Crystal; Symmetry; System; Theory; Remark; Result
film of Pt(001) on KBr(110); -; -; ML-r²SCAN+rVV10 with HSE06 band edges; -; barrier height ΦBn 2.65 eV
β-Al0.5In0.25Ga1.25O3/β-AlGaO3 on β-Al0.25Ga1.75O3(001); -; -; an ML model of a dielectric-dependent hybrid+SOC; this method failed a lab check; VBM of β-Al0.5In0.25Ga1.25O3 relative to β-AlGaO3 0.19 eV
monoclinic BaMg4Se5; C2/m; -; ML-r²SCAN+rVV10; -; electron effective mass 0.42 m0
orthorhombic NiZn2Al(010) surface; Cmcm; -; ML-r2SCAN meta-GGA; -; vacuum work function 4.40 eV
monoclinic Li6ZnSn3S2Se8; C2; -; ML-HSE06 hybrid DFT; -; estimated E_gap 2.71 eV
rhombohedral magnesium titanium trioxide(01-12) surface; R-3; -; ML-RPBE; -; E_ads(O) from RPBE 2.64 eV
hexagonal silicon monoselenide; P6_422; Cl replacing Se; an ML model of the study of a defect (r²SCAN+rVV10, against HSE06's band edges); further charges may be stable; defect formation energy at mid-gap under the most favorable growth conditions 1.38 eV
triclinic Sr2Zn2Si3SnO12; P1; -; ML-r2SCAN meta-GGA; -; electron effective mass 0.47 m0